# Values estimated by a neural network (not simulated directly)

At the ML-r2SCAN with HSE06 band edges level, Zn on Ge's site in Hf3GeO8 [I-42m] (in the growth that favours it most) (remark: further charges may be stable) shows a formation energy (EF = Eg/2) of 0.18 eV.

According to ML-r2SCAN+rVV10 with HSE06 band edges, a Tl atom occupying a Pb lattice site in rhombohedral lead hafnate [R-3, no. 148] (in the growth environment that most promotes this defect) (remark: further charges may be stable) has a formation energy (EF = Eg/2) of -0.04 eV.

At the ML-r2SCAN with HSE06 band edges level, interstitial H in Mo2O4(As2O7) [Pnma] (in the growth that favours it most) (remark: further charges may be stable) shows a formation energy (EF = Eg/2) of -0.26 eV.

At the ML model of the study of a defect (r2SCAN+rVV10, against HSE06's band edges) level, interstitial O in Ag2CdSnSe3S [Cm] (remark: further charges may be stable) shows a defect formation energy at mid-gap under the most favorable growth conditions of 1.87 eV.

At the ML-r2SCAN with HSE06 band edges level, a F atom occupying an O lattice site in monoclinic In₂Ti₂O₇ (indium titanium oxide) [C2/m, no. 12] (in the growth environment that most promotes this defect) (remark: further charges may be stable) shows a formation energy (EF = Eg/2) of -0.58 eV.

According to ML-r2SCAN with HSE06 band edges, F on O's site in Sr2In2O5 [C2/m] (in the growth that favours it most) (remark: further charges may be stable) has a formation energy (EF = Eg/2) of -0.45 eV.

At the ML-r2SCAN with HSE06 band edges level, a vacant S site in rhombohedral BiMg₂Sc₃S₈ (bismuth magnesium scandium sulfide) [R-3m, no. 166] (in the growth environment that most promotes this defect) (remark: further charges may be stable) shows a formation energy (EF = Eg/2) of 1.99 eV.

At the ML-r2SCAN with HSE06 band edges level, an Ag atom occupying a Mg lattice site in orthorhombic magnesium silicon phosphide [Pna2₁, no. 33] (in the growth environment that most promotes this defect) (remark: further charges may be stable) shows a formation energy (EF = Eg/2) of 0.49 eV.

According to ML-r2SCAN+rVV10 with HSE06 band edges, a N atom occupying a Se lattice site in orthorhombic tin selenide [Pnma, no. 62] (in the growth environment that most promotes this defect) (remark: further charges may be stable) has a formation energy (EF = Eg/2) of 2.16 eV.

At the ML-r2SCAN with HSE06 band edges level, a vacant Ga site in monoclinic Sr₂Ca(GaO₃)₂ [C2/m, no. 12] (in the growth environment that most promotes this defect) (remark: further charges may be stable) shows a formation energy (EF = Eg/2) of 3.08 eV.

According to an ML model of the study of a defect (r2SCAN, against HSE06's band edges, with one trapped carrier's self-interaction removed), an interstitial H atom in triclinic hafnium titanate [P-1, no. 2] (remark: further charges may be stable) has a defect formation energy at mid-gap under the most favorable growth conditions of 0.20 eV.

According to ML-r2SCAN+rVV10 with HSE06 band edges, a N atom occupying a Sb lattice site in trigonal CaZn₂Sb₂ (calcium zinc antimonide) [P-3m1, no. 164] (in the growth environment that most promotes this defect) (remark: further charges may be stable) has a formation energy (EF = Eg/2) of 1.88 eV.

According to ML-r2SCAN with HSE06 band edges, a vanadium atom occupying a Sn lattice site in orthorhombic SnGeO₄ [Cmmm, no. 65] (in the growth environment that most promotes this defect) (remark: further charges may be stable) has a formation energy (EF = Eg/2) of -0.17 eV.

According to ML-r2SCAN with HSE06 band edges, an O interstitial in monoclinic Rb₂Ca₂NpO₆ (rubidium calcium neptunium oxide) [C2/m, no. 12] (in the growth environment that most promotes this defect) (remark: further charges may be stable) has a formation energy (EF = Eg/2) of 1.58 eV.

According to ML-r2SCAN with HSE06 band edges, a Ba antisite on the Ac site in rhombohedral Ba₂AcSbO₆ [R-3, no. 148] (in the growth environment that most promotes this defect) (remark: further charges may be stable) has a formation energy (EF = Eg/2) of -0.33 eV.

At the ML-r2SCAN with HSE06 band edges level, an interstitial Sc atom in monoclinic Ag₄P₂S₇ [C2/c, no. 15] (in the growth environment that most promotes this defect) (remark: further charges may be stable) shows a formation energy (EF = Eg/2) of 3.55 eV.